Estimated by a model fitted to DFT

## P-3m1 SiTe2 (0001)/Pm-3n Nb3Sn (111) interface
ML-estimated r²SCAN+rVV10 results
ideal work of separation: 2.89 J/m2